{"compound": "trigonal CuAgZnAs₂", "space_group": "#156", "method": "ML-r2SCAN", "bulk modulus [GPa]": 81}
{"compound": "cubic ordered BaZr₀.₅Ti₀.₅O₃", "space_group": "#225", "system": "Ba vacancy hopping, ion charge: 2, path: the easiest", "method": "ML-HSE06 on a learned potential's paths", "migration barrier [eV]": 4.60}
{"compound": "monoclinic ordered AgBSe₀.₅S₁.₅", "space_group": "#5", "method": "ML-r2SCAN", "electronic permittivity": 7.42}
{"compound": "hexagonal MoOs₃(0001) surface", "space_group": "#194", "method": "ML-r2SCAN", "surface energy [J/m2]": 2.97}